ML estimates for known or invented materials (not simulated directly):

Co5Ni3Pt7 [Cmmm] / ML-r2SCAN / modulus of rigidity: 99 GPa
NaMgCrF6 [P-31c] / ML-HSE06 / estimated band-gap energy: 6.0 eV